Machine-learning estimates, not calculations

rhombohedral GaF3(10-14)/orthorhombic Al2TiO5(010) by estimated r2SCAN+rVV10 => ideal work of separation 1.48 J m⁻²
tetragonal WB(001)/TaN(11-20) [P-62m] by estimated r2SCAN+rVV10 => ideal work of separation 2.54 J m⁻²
fcc Au(110)/orthorhombic FeAl3Si2(110) by estimated r2SCAN+rVV10 => ideal work of separation 2.71 J m⁻²
film of Ca(001) on Ta-terminated TaN(10−11) (tungsten carbide structure) by estimated r2SCAN+rVV10 (remark: this method has passed no lab check, and failed one on pairs that react) => ideal work of separation 2.38 J m⁻²